ML-r²SCAN gives a single Zn ↔ Ca site swap in trigonal Ca3ZnGe5O14 [P321] (charge: 0) an energy to exchange two nearby atoms of 1.59 eV.
ML-r²SCAN gives amorphous Ni63Ga21C7B9 (remark: a learned potential made the glass) a density of 8.19 g/cm³.
ML-r²SCAN+rVV10 gives LiBiOI2 [P-4m2] a formation energy of -1.20 eV per atom.
ML-r²SCAN gives a (31-2)-oriented surface of monoclinic Bi2ZnO4 [C2/m] (from the bulk band edges) an ionization potential of 5.35 eV.